## Zn₃Al₃BeCaO₉ (space group Cc)
ML-r2SCANh results
static dielectric constant κ: 9.7

## MoK₂O₂Se₂ (space group C2/c)
ML-r2SCAN and r2SCAN+rVV10 results
static dielectric constant κ: 6.8

## Nb₄Cs₂O₁₁ (space group Imma)
ML-r²SCAN results
static dielectric constant κ: 40.5

## rubidium selenide (space group Fm-3m)
ML-HSEsol results
static dielectric constant κ: 5.60

## InAl2Sb3 (space group Cc)
ML-r2SCAN and r2SCAN+rVV10 results
static dielectric constant κ: 12.8

## stannous oxide (space group Pnma)
ML-r2SCAN and r2SCAN+rVV10 results
static dielectric constant κ: 15.4

## TiGe7O16 (space group Immm)
ML-HSE results
static dielectric constant κ: 17.6

## CoMoO₄·H₂O (space group C2/c)
ML-r2SCAN+U and HSE06 results
static dielectric constant κ: 7.3